Machine-learning estimates for materials that may not exist

Formula  Functional  Valence offset (film less substrate) [eV]
HfSiO<sub>4</sub>(110) deposited on Ta<sub>2</sub>O<sub>5</sub>(110)  ML-r2SCAN+rVV10 with HSE06 band edges  -1.27
HfSe<sub>3</sub>(001) deposited on MoO<sub>3</sub>(100)  ML-r2SCAN+rVV10 with HSE06 band edges  2.91
monoclinic BiVO<sub>4</sub>(11-1) deposited on CuInS<sub>2</sub>(101)  ML-r2SCAN+rVV10 with HSE06 band edges  -1.79
P63/mmc BN(0001) on F-43m CuI(111)A, fit 3  ML-r2SCAN+rVV10 with HSE06 band edges  -1.73
Te<sub>2</sub>O<sub>5</sub>(100) deposited on Zr<sub>3</sub>GeO<sub>8</sub>(001)  ML-r2SCAN+rVV10 with HSE06 band edges  0.29
AgInSe<sub>2</sub>(101) deposited on Ba<sub>2</sub>ZrO<sub>4</sub>(110)  ML-r2SCAN+rVV10 with HSE06 band edges  1.64
Ge(110) deposited on MgI<sub>2</sub>(0001)  ML-r2SCAN+rVV10 with HSE06 band edges  2.18
P-3m1 CaZn2As2(0001) on R3m MoS2(0001)  ML-r2SCAN+rVV10 with HSE06 band edges  1.08
BaCu<sub>2</sub>O<sub>2</sub>(001) deposited on SrTiO<sub>3</sub>(110), lattice match 3  ML-r2SCAN+rVV10 with HSE06 band edges  2.01
LiOH(001) deposited on Mg<sub>2</sub>Sn(110), lattice match 2  ML-r2SCAN+rVV10 with HSE06 band edges  -4.06
Fm-3m Rb2O(100) on Fd-3m Ge(110)  ML-r2SCAN+rVV10 with HSE06 band edges  -0.65
Na<sub>2</sub>Se(111) deposited on tetragonal BaTiO<sub>3</sub>(110), lattice match 2  ML-r2SCAN+rVV10 with HSE06 band edges  2.01
La<sub>2</sub>O<sub>2</sub>S(0001) deposited on Si(100)  ML-r2SCAN+rVV10 with HSE06 band edges  -2.46
RbLuO<sub>2</sub>(10-14) deposited on MgTe<sub>2</sub>(100)  ML-r2SCAN+rVV10 with HSE06 band edges  -0.72
Fd-3m Y2Ti2O7(100) on Fm-3m NaF(100)  ML-r2SCAN+rVV10 with HSE06 band edges  2.65
F-43m Li2AgSb(110) on I-42d CuGaS2(101)  ML-r2SCAN+rVV10 with HSE06 band edges  1.51